crystal	symmetry	theory	total (electronic + ionic) dielectric constant
lithium rubidium sulfate	P6₃, hexagonal	ML-r2SCAN meta-GGA	5.43
RbNaCoMnSe₃	Cm, monoclinic	ML-r2SCANh	9.6
AgCaFeF6	Pmc21	ML-r2SCAN+U and HSE06	8.7
CaVP₂O₇	C2, monoclinic	ML-r2SCAN+U and HSE06	8.2
calcium perrhenate	C2/m, monoclinic	ML-r2SCAN+U+rVV10 and HSE06	5.57
K2MnAs2S6	P21/c	ML-r2SCAN+rVV10 and HSE06	8.8
CsLiTiO₃	Cmcm, orthorhombic	ML-r2SCAN meta-GGA	12.7
BaTl₂O₄	Pnma, orthorhombic	ML-r2SCANh	19.5
Cs₄MnAs₂S₈	P-1, triclinic	ML-HSEsol	7.5
Ti₂Pt₂SnBi	I-42d, tetragonal	ML-r2SCAN meta-GGA	25.9
MgCoO3	Fddd	ML-r2SCAN+U and HSE06	11.3
LiBSn2Se6	Cc	ML-HSEsol	9.2
Hf₃GeO₈	P2, monoclinic	ML-HSE06 hybrid DFT	19.8
Sr₉Cu₂Cd₄O₁₄	Cc, monoclinic	ML-r2SCAN meta-GGA	13.6
Na3Sc3PuS8	R-3m	ML-PBE0	14.4
Rb₅PuO₆	C2/m, monoclinic	ML-r2SCAN and HSE06	10.3